Machine-learning estimates, not calculations

1. beta-Ga2O3, single Mg atom replacing Ga with Mo substituting for Ga as its nearest neighbour: ML-estimated HSE06 (remark: shallow levels aren't counted) +1/0 level relative to the VBM 2.45 eV
2. wurtzite AlN, Be on Al's site next to Nb on Al's site: surrogate HSE06 (remark: shallow levels aren't counted) 0/-1 level, VBM-referenced 4.4 eV